{"compound": "NaAs4O6(N3)", "space_group": "P6/mmm", "method": "ML-r²SCAN", "vibrational contribution to the free energy at 50 K [meV per atom]": 72.1}
{"compound": "Zn4BeTe5", "space_group": "C2/c", "method": "ML-r²SCAN", "vibrational contribution to the free energy at 50 K [meV per atom]": 27.9}
{"compound": "Li3Ni(CO3)(PO4)", "space_group": "P21/m", "method": "ML-r2SCAN+U", "vibrational contribution to the free energy at 50 K [meV per atom]": 95.1}
{"compound": "Li4Cd6Cu3B3S14", "space_group": "P-1", "method": "ML-r²SCAN", "vibrational contribution to the free energy at 50 K [meV per atom]": 46.1}